Approximate values from a learned model for known or invented materials (not simulated directly)

At the ML-r2SCAN level, a neutral O monovacancy in hafnium(IV) silicate [#88] (O-rich) shows a defect formation energy of 6.41 eV.
According to ML-r2SCAN, a neutral Mg vacancy in KYMg17 [R3m] (Mg-rich) has a defect formation energy of 0.75 eV.
According to ML-r2SCAN, a neutral Mn vacancy in SrAg2MnS4 [I222] (Mn-rich) has a defect formation energy of 3.10 eV.
According to ML-r2SCAN, a neutral Mg vacancy in Mg3Rh2Al [Fd-3m] (Mg-rich) has a defect formation energy of 2.11 eV.
At the ML-r2SCAN level, a neutral O monovacancy in SrBe$_3$O$_4$ [#190] (O-rich) shows a defect formation energy of 7.20 eV.
According to ML-r2SCAN, a neutral Sc monovacancy in ordered Ba$_{0.5}$Sr$_{1.5}$Sc$_2$O$_5$ [#46] (Sc-rich) has a defect formation energy of 12.23 eV.
According to ML-r2SCAN, a neutral Sn monovacancy in YGaSn [#194] (Sn-rich) has a defect formation energy of 0.92 eV.
At the ML-r2SCAN level, a neutral Ba vacancy in Ba2Sc2Te5 [Immm] (Ba-rich) shows a defect formation energy of 5.01 eV.
According to ML-r²SCAN+rVV10, a neutral Se monovacancy in Ca$_6$Sr$_2$Sb$_2$Se$_5$ [#166] (Se-rich) has a defect formation energy of 5.27 eV.
At the ML-r2SCAN level, a neutral Ru monovacancy in Sc$_3$Ru$_5$B$_2$ [#127] (Ru-rich) shows a defect formation energy of 1.65 eV.
According to ML-r2SCAN, a neutral Na monovacancy in Na$_2$TmWO$_4$(PO$_4$) [#73] (Na-rich) has a defect formation energy of 5.52 eV.
According to ML-r2SCAN, a neutral Sb monovacancy in titanium monoantimonide [#194] (Sb-rich) has a defect formation energy of 3.74 eV.
At the ML-HSE06 level, a neutral O monovacancy in Mg$_2$AlNbO$_6$ [#14] (O-rich) shows a defect formation energy of 6.53 eV.
According to ML-r2SCAN, a neutral Ta monovacancy in TaPO$_5$ [#19] (Ta-rich) has a defect formation energy of 16.49 eV.
According to ML-r2SCAN, a neutral Ca vacancy in Ca2Fe12P7 [P-6] (Ca-rich) has a defect formation energy of 2.64 eV.
According to ML-r2SCAN, a neutral Ga monovacancy in GaTi$_7$N$_8$ [#225] (Ga-rich) has a defect formation energy of -0.60 eV.
At the ML-r2SCAN level, a neutral Mo vacancy in Ti9Mo3H4C8 [P-62m] (Mo-rich) shows a defect formation energy of 2.84 eV.
According to ML-r²SCAN+U, a neutral Pt vacancy in Sr4PtTiO8 [Cmmm] (Pt-rich) has a defect formation energy of 5.22 eV.
At the ML-r2SCAN level, a neutral O vacancy in In(NO3)3 [Cc] (O-rich) shows a defect formation energy of 0.97 eV.
At the ML-r²SCAN+rVV10 level, a neutral Se monovacancy in LiSbSe$_2$ [#15] (Se-rich) shows a defect formation energy of 1.51 eV.
At the ML-r2SCAN level, a neutral Ba monovacancy in BaPd$_5$Sb$_2$ [#71] (Ba-rich) shows a defect formation energy of 3.87 eV.
At the ML-r2SCAN level, a neutral Al monovacancy in Nd$_2$AlMoO$_6$ [#14] (Al-rich) shows a defect formation energy of 5.64 eV.
According to ML-r2SCAN, a neutral Hg monovacancy in Nd$_2$HgGe$_2$ [#127] (Hg-rich) has a defect formation energy of 1.12 eV.
At the ML-r2SCAN level, a neutral Cu monovacancy in SrCu$_4$ [#139] (Cu-rich) shows a defect formation energy of 0.45 eV.
According to ML-r2SCAN, a neutral Ce monovacancy in SrCeS$_3$ [#62] (Ce-rich) has a defect formation energy of 8.86 eV.
According to ML-r²SCAN+rVV10, a neutral N vacancy in Sr3Li2InGe6SbN10 [P-1] (N-rich) has a defect formation energy of 1.62 eV.
According to ML-r2SCAN, a neutral Cu monovacancy in Zr$_2$CuSi [#31] (Cu-rich) has a defect formation energy of 1.50 eV.
At the ML-r2SCAN level, a neutral O monovacancy in double perovskite Ca$_2$LuSbO$_6$ (O-rich) shows a defect formation energy of 4.78 eV.
At the ML-r2SCAN level, a neutral O vacancy in C17H12ClNO5 [Pna21] (O-rich) shows a defect formation energy of 1.51 eV.
According to ML-r2SCAN, a neutral Al monovacancy in Y$_3$MnAlZn$_3$Cu$_{16}$ [#139] (Al-rich) has a defect formation energy of 2.20 eV.
According to ML-r2SCAN, a neutral O vacancy in NaCrAs2O7 [Cc] (O-rich) has a defect formation energy of 2.18 eV.
At the ML-r2SCAN level, a neutral Nb monovacancy in orthorhombic bismuth orthoniobate (Nb-rich) shows a defect formation energy of 14.31 eV.